Machine-learning estimates, not calculations

Calculations on P21/m Pt6Si5(001) on P6/mmm BaAg5(10-10) with ML-r2SCAN+rVV10 yield a work of separation W_sep of 2 J m-2.
Calculations on monoclinic MoO2(10-1)/hexagonal YB2(11-20) with ML-r2SCAN+rVV10 yield a work of separation W_sep of 2.61 J m-2.
With ML-r2SCAN+rVV10, we obtain for cubic TiRu(111)/antifluorite Na2Te(111) (remark: this method failed a lab check: work of separation) a work of separation W_sep of 1.09 J m-2.
With ML-r2SCAN+rVV10, we obtain for V(110) on a Ta2B(101) (CuAl2 type) substrate (remark: this method has passed no lab check, and failed one on pairs that react) a work of separation W_sep of 5.05 J m-2.
With ML-r2SCAN+rVV10, we obtain for CsCl-type HoHg(100)/cubic LuNiSb(110) (remark: this method failed a lab check: work of separation) a work of separation W_sep of 2.37 J m-2.
Calculations on β-Mo2N(001)/hexagonal Co(0001) with ML-r2SCAN+rVV10 yield a work of separation W_sep of 3.58 J m-2.
With ML-r2SCAN+rVV10, we obtain for CrB-type NiB(010)/cubic Ho2O3(110) (remark: this method failed a lab check: work of separation) a work of separation W_sep of 1.18 J m-2.
With ML-r2SCAN+rVV10, we obtain for P63/mmc ScTe(10-13) on R-3m RbErS2(0001) (remark: this method failed a lab check: work of separation) a work of separation W_sep of 0.42 J m-2.
Calculations on cubic HfW2(100)/tetragonal Sr4As2O(001) with ML-r2SCAN+rVV10 (remark: this method failed a lab check: work of separation) yield a work of separation W_sep of 1.86 J m-2.
Calculations on tetragonal YB4(100)/rhombohedral NaYS2(0001) with ML-r2SCAN+rVV10 (remark: this method failed a lab check: work of separation) yield a work of separation W_sep of 1.23 J m-2.
Calculations on Cmcm LaRh(010) on I41/amd BaCu2O2(001) with ML-r2SCAN+rVV10 (remark: this method failed a lab check: work of separation) yield a work of separation W_sep of 2.17 J m-2.
With ML-r2SCAN+rVV10, we obtain for orthorhombic Ag3Sn(001)/orthorhombic Ca2Si(001) (remark: this method failed a lab check: work of separation) a work of separation W_sep of 1.35 J m-2.
With ML-r2SCAN+rVV10, we obtain for Pm-3m AuZn(111) on Fm-3m RbF(100) (remark: this method failed a lab check: work of separation) a work of separation W_sep of 0.44 J m-2.
Calculations on bcc Ta(111)/tetragonal Sn(110) with ML-r2SCAN+rVV10 yield a work of separation W_sep of 3.41 J m-2.
With ML-r2SCAN+rVV10, we obtain for AgMg(110) on a LaAlO3(10−14) (rhombohedral perovskite type) substrate (remark: this method failed a lab check: a work of adhesion's change between two substrates) a work of separation W_sep of 1.34 J m-2.
With ML-r2SCAN+rVV10, we obtain for AlB2-type YSi2(10-10)/orthorhombic La3TaO7(001) (remark: this method failed a lab check: work of separation) a work of separation W_sep of 1.06 J m-2.
With ML-r2SCAN+rVV10, we obtain for hexagonal MoSe2(0001)/1:2 ordered perovskite Ba3MgNb2O9(0001) a work of separation W_sep of 0.45 J m-2.
Calculations on tetragonal ZnSiAs2(110)/tetragonal Ga2AsP(100) [zincblende (110)] with ML-r2SCAN+rVV10 yield a work of separation W_sep of 1.9 J m-2.
Calculations on I4/mmm Pt2Si(100) on Pnma BiCuS2(001) with ML-r2SCAN+rVV10 (remark: this method failed a lab check: work of separation) yield a work of separation W_sep of 1.35 J m-2.
With ML-r2SCAN+rVV10, we obtain for hexagonal ScAl3C3(0001)/hexagonal ZnO(0001)B a work of separation W_sep of 3.72 J m-2.
With ML-r2SCAN+rVV10, we obtain for tetragonal TiSb2(112)/orthorhombic Cu2GeTe3(121) a work of separation W_sep of 1.08 J m-2.
Calculations on hexagonal Hf(10-10)/α-GaGeTe(0001) with ML-r2SCAN+rVV10 (remark: this method failed a lab check: work of separation) yield a work of separation W_sep of 1.57 J m-2.
With ML-r2SCAN+rVV10, we obtain for Fm-3m La(100) on P-62m TaN(10-10) a work of separation W_sep of 3.64 J m-2.
With ML-r2SCAN+rVV10, we obtain for tetragonal InPS4(100)/rhombohedral Ge4As2Te7(0001) a work of separation W_sep of 0.22 J m-2.